Calculated results with some random noise added

formula  space group  system  method  remark  result
SiGe, ordered as zinc blende (the real alloy is random)  -  V_Ge-H_i pair  approximate HSE06  v_Ge–H_i(-2) can rearrange into a lower defect; v_Ge–H_i(-3) can rearrange into a lower defect; at or just beyond a band edge in HSE06  (-2/-3) level measured from the valence band maximum 1.39 eV
monoclinic HfO2  -  La on Hf's site next to Y on Hf's site  approximate HSE06  the host may rearrange around La_Hf–Y_Hf(+1); a lower state of La_Hf–Y_Hf(+1) may be missing; the host may rearrange around La_Hf–Y_Hf(0)  thermodynamic +1/0 level above the valence band 0.47 eV
HfZrO4  Pc  H_i defect in the first coordination shell of the Hf vacancy, an ordered alloy  approximate HSE06  the host may rearrange around v_Hf–H_i(0)  thermodynamic charge transition level (0/-1) from the valence band 1.29 eV
α-Al2O3  -  interstitial O atom in the first coordination shell of the La-on-Al substitution  approximate HSE06  -  0/-2 thermodynamic level (from VBM) 4.65 eV
4H-SiC  -  O_C-P_Si complex  approximate HSE06  -  transition level above valence band (+2/+1) 0.41 eV
InGaZnO4  P2/m  tin in place of one gallium atom beside substitutional nitrogen on the oxygen sublattice, an ordered alloy  approximate HSE06  the host may rearrange around N_O–Sn_Ga(+3)  transition level for +3/+1 relative to the VBM 0.16 eV
α-quartz SiO2  -  one N atom in place of a host O atom adjacent to C substituting for O  approximate HSE06  C_O–N_O(+3) may not be converged; the host may rearrange around C_O–N_O(+3)  (+3/+1) level measured from the valence band maximum 0.69 eV